# A fitted model's guesses (not calculations)

We ran ML-r2SCAN+U on MnErF6 [P-1] (remark: 4f levels left out) and found that its predicted Eg (direct) is 1.74 eV.
When Si3O2S2H4 [P2_1/c] is calculated with ML-r2SCAN+rVV10, the predicted Eg (direct) is 4.92 eV.
When Li2SiN2 [P2_1/c] is calculated with ML-DFT-HSE06, the predicted Eg (direct) is 5.26 eV.
We ran ML-r2SCAN+U on NbBO4 [C222_1] and found that its predicted Eg (direct) is 3.52 eV.
When CsHSeO3 [P-1] is calculated with ML-GW (G₀W₀@r2SCAN), the predicted Eg (direct) is 7.42 eV.
We ran ML-DFT-HSE06 on Ca3Ag2Zn2P4 [P-3m1] and found that its predicted Eg (direct) is 0.77 eV.
We ran ML-DFT-r2SCAN on α-Nd2S3 (remark: 4f levels left out) and found that its predicted Eg (direct) is 0.95 eV.
We ran ML-DFT-HSE06 on TmOH [R-3m] (remark: 4f levels left out) and found that its predicted Eg (direct) is 5.00 eV.